Values estimated by a neural network for real and hypothetical materials (not calculations)

Calculations on Pmn21 TaIrTe4(001) on P6222 NbSi2(10-10) with ML-r2SCAN+rVV10 yield a contact potential of 0.9 eV.